# Estimates from a network trained on simulations for known or invented materials (not simulated directly)

ML-r²SCAN gives Ni alloyed with Zr (T = 700 K) an intergranular segregation free energy of -1.1 eV.
ML-r²SCAN predicts that Ni alloyed with Re (T = 900 K) has an intergranular segregation free energy of -0.2 eV.
ML-r²SCAN gives Mo alloyed with Sr (T = 600 K) an intergranular segregation free energy of -2.2 eV.
ML-r²SCAN gives Br in Al at 400 K an intergranular segregation free energy of -1.7 eV.
ML-r²SCAN gives Cu alloyed with Bi (T = 900 K) an intergranular segregation free energy of -1.0 eV.
ML-r²SCAN gives Al alloyed with I (T = 450 K) an intergranular segregation free energy of -1.8 eV.
ML-r²SCAN predicts that Mo alloyed with Nb (T = 600 K) has an intergranular segregation free energy of -0.1 eV.
ML-r²SCAN predicts that Cu alloyed with Ga (T = 500 K) has an intergranular segregation free energy of -0.2 eV.
ML-r²SCAN predicts that P in Al at 650 K has an intergranular segregation free energy of -0.6 eV.
ML-r²SCAN gives Bi in an hcp Co matrix (T = 400 K) an intergranular segregation free energy of -1.0 eV.
ML-r²SCAN predicts that W alloyed with Mn (T = 600 K) has an intergranular segregation free energy of -0.7 eV.
ML-r²SCAN predicts that W alloyed with Ba (T = 800 K) has an intergranular segregation free energy of -3.1 eV.
ML-r²SCAN gives Rh alloyed with Te (T = 650 K) an intergranular segregation free energy of -0.9 eV.
ML-r²SCAN predicts that Al alloyed with Br (T = 650 K) has an intergranular segregation free energy of -1.6 eV.
ML-r²SCAN gives Cu alloyed with Ti (T = 500 K) an intergranular segregation free energy of -0.5 eV.
ML-r²SCAN predicts that In in Co at 500 K has an intergranular segregation free energy of -0.7 eV.